Predictions of a model fitted to DFT for real and hypothetical materials.

Calculations on BaSrCu4Cl8 (R-3m) with ML-r2SCAN (remark: without LO-TO splitting) yield a maximum zone-center phonon frequency (no LO-TO splitting) of 291 1/cm.
Calculations on TaVAuIO9 (P-3m1) with ML-r2SCAN (remark: without LO-TO splitting) yield a maximum zone-center phonon frequency (no LO-TO splitting) of 935 1/cm.
With ML-r2SCAN+rVV10, we obtain for Ra4As2O (I4/mmm) (remark: without LO-TO splitting) a maximum zone-center phonon frequency (no LO-TO splitting) of 241 1/cm.
Calculations on TlCl2 (I41/a) with ML-r2SCAN+rVV10 (remark: without LO-TO splitting) yield a maximum zone-center phonon frequency (no LO-TO splitting) of 290 1/cm.